Formula & Method & Remark & Electron tunneling barrier [eV] \\
\hline
a-TaO$_{1.82}$N$_{0.45}$/Si$_3$Ge interface & ML-r2SCAN with hybrid band edges & a learned potential made the glass; this method failed a lab check & 0.5 \\
a-Ta$_{0.7}$In$_{0.3}$O$_{2.2}$/SiGe$_3$ interface & ML-r2SCAN with hybrid band edges & a learned potential made the glass; this method failed a lab check & 1.2 \\